{"formula": "silver gallium selenide", "sg": "I-42d", "xc": "ML-DFT-r2SCAN", "piezoelectric voltage constant g_33 maximized over crystal orientation [mV m/N]": 55}
{"formula": "Zn4TeS3", "sg": "R3m", "xc": "ML-r²SCAN+rVV10 and r²SCAN", "piezoelectric voltage constant g_33 maximized over crystal orientation [mV m/N]": 17}
{"formula": "GaSiCN", "sg": "P3", "xc": "ML-DFT-r2SCAN", "piezoelectric voltage constant g_33 maximized over crystal orientation [mV m/N]": 17}
{"formula": "BaSrNa2S2F2", "sg": "P4mm", "xc": "ML-DFT-r2SCAN", "piezoelectric voltage constant g_33 maximized over crystal orientation [mV m/N]": 48}
{"formula": "cesium selenide (Cs2Se2)", "sg": "P-62m", "xc": "ML-r²SCAN+rVV10 and r²SCAN", "piezoelectric voltage constant g_33 maximized over crystal orientation [mV m/N]": 58}
{"formula": "BaH2SeO2F4", "sg": "Pmn2_1", "xc": "ML-DFT-r2SCAN", "piezoelectric voltage constant g_33 maximized over crystal orientation [mV m/N]": 134}
{"formula": "TlBSe2", "sg": "I-42d", "xc": "ML-DFT-r2SCAN", "piezoelectric voltage constant g_33 maximized over crystal orientation [mV m/N]": 92}
{"formula": "SrH2TeO2F4", "sg": "Pmn21", "xc": "ML-DFT-r2SCAN", "piezoelectric voltage constant g_33 maximized over crystal orientation [mV m/N]": 118}